These calculated values have been blurred a little, so none is exact.

Note on O_{C}–v_{C} in 3C-SiC (F-43m): charge-state transition level (3+/4+) under the CBM with approximate HSE06 is about 1.91 eV.
In the approximate r2SCAN description of La on Hf's site next to Mg on Hf's site in monoclinic HfO2 (P21/c), the metastable charge-state transition level (3-/2-) referenced to the VBM is 1.15 eV.
Q: What is the approximate r2SCAN energy at the Ga site in bulk GaAs relative to the main interface site for Zn substituting for Al or Ga at the Al0.5Ga0.5As/GaAs(001) interface (impurity sheet density 1.56×10¹⁴ cm⁻²)? A: about -0.1 eV.
The electron barrier from ZnTe into Hg0.6875Cd0.3125S0.6875Te0.3125 obtained with approximate HSE06 + spin-orbit coupling for ZnTe/Hg0.6875Cd0.3125S0.6875Te0.3125 on ZnTe(001) is about -1.8 eV.
According to approximate r2SCAN, the upper limit of the migration energy for three-dimensional diffusion for diffusion of the Zn_{Be}-v_{Be} complex in wurtzite BeO (q=-2) equals about 1.7 eV.
